Surrogate-model predictions

film of trigonal MgBe2N2(0001) on cubic InAs(110) by ML-r²SCAN+rVV10 => work of interfacial separation 0.36 J m⁻²
film of hexagonal Hf(0001) on orthorhombic IrGe(011) by ML-r²SCAN+rVV10 => work of interfacial separation 4.29 J m⁻²
film of rock-salt HoS(100) on fcc Pt(110) by ML-r²SCAN+rVV10 => work of interfacial separation 3.14 J m⁻²
film of hexagonal Cr2AlC(0001) on bcc Li(100) by ML-r²SCAN+rVV10 => work of interfacial separation 2.22 J m⁻²
P63/mmc Ti3AlC2(0001) on Pm-3m LaPd3(111) by ML-r²SCAN+rVV10 => work of interfacial separation 3.8 J m⁻²
film of tetragonal Ta3B2(111) on oP10-CrB4(100) by ML-r²SCAN+rVV10 => work of interfacial separation 5.54 J m⁻²
film of cubic DyH2(111) on orthorhombic LaGaO3(110) by ML-r²SCAN+rVV10 (remark: this method failed a lab check: work of separation) => work of interfacial separation 1.4 J m⁻²
K(110) on top of Si2N2O(010) by ML-r²SCAN+rVV10 (remark: this method failed its lab check) => work of separation (WoS) 1.21 J m⁻²
P63/mcm Ti5Si3(0001) on Pmn21 Cu2MgSiS4(010) by ML-r²SCAN+rVV10 (remark: this method failed a lab check: work of separation) => work of interfacial separation 1.9 J m⁻²
film of orthorhombic PdSe2(001) on cubic AlAs(110) by ML-r²SCAN+rVV10 => work of interfacial separation 0.38 J m⁻²
P63/mcm Zr5Ge3(10-10) on F-43m BeTe(110) by ML-r²SCAN+rVV10 (remark: this method failed a lab check: work of separation) => work of interfacial separation 1.86 J m⁻²
film of hexagonal TiB2(0001) on ε-ZnO2H2(001) by ML-r²SCAN+rVV10 (remark: this method failed a lab check: work of separation) => work of interfacial separation 3.11 J m⁻²
film of monoclinic Pd7Se2(001) on tetragonal WSi2(110) by ML-r²SCAN+rVV10 => work of interfacial separation 3.09 J m⁻²
C2/m Y2Si2O7(010) on R-3m CaCN2(01-12) by ML-r²SCAN+rVV10 => work of interfacial separation 1.05 J m⁻²
film of cubic NaCl(110) on α-SnWO4(010) by ML-r²SCAN+rVV10 => work of interfacial separation 0.26 J m⁻²
film of monoclinic NbSe3(001) on cubic Co2MnGa(110) by ML-r²SCAN+rVV10 => work of interfacial separation 1.66 J m⁻²
Cu(111) on top of NaTaO3(001) by ML-r²SCAN+rVV10 (remark: this method failed a lab check: a work of adhesion's change between two substrates) => work of separation (WoS) 0.8 J m⁻²
C2/m HgCdO2(100) on Cmcm CaSO4(100) by ML-r²SCAN+rVV10 => work of interfacial separation 0.81 J m⁻²
film of tetragonal CuGaS2(101) on α-Ge3N4(10-10) by ML-r²SCAN+rVV10 => work of interfacial separation 1.38 J m⁻²
Pt(111) on top of HfSiO4(100) by ML-r²SCAN+rVV10 (remark: this method failed a lab check: a work of adhesion's change between two substrates) => work of separation (WoS) 1.03 J m⁻²
film of cubic ScPt(110) on tetragonal Hf2Ge(211) by ML-r²SCAN+rVV10 => work of interfacial separation 2.93 J m⁻²
film of cubic Nb3Ge(110) on bcc Na(110) by ML-r²SCAN+rVV10 => work of interfacial separation 1.4 J m⁻²
Pm-3m NiAl(110) on Fm-3m Pt(111) by ML-r²SCAN+rVV10 => work of interfacial separation 4.23 J m⁻²
Ru(0001) on CaO(001) (rock salt structure) by ML-r²SCAN+rVV10 (remark: this method failed a lab check: a work of adhesion's change between two substrates) => work of separation (WoS) 1.01 J m⁻²